Formula  Symmetry  Case  Functional  Result
caesium tungstate (Cs2WO4)  Pnma  (100) face  ML-DFT (r2SCAN)  energy of occupied surface states above the valence band maximum 0.452 eV
PbBaF4  P4/mmm  -  ML-r2SCAN + spin-orbit coupling  spin splitting of the valence band 0.00 meV
La2Te2S(0001) slab  R-3m  from the bulk band edges  ML-r2SCAN+rVV10  electron affinity χ 4.64 eV
Ca8Sn3SbTe4  R-3m  -  ML-r2SCAN+rVV10  reflectivity at 650 nm 30.1 %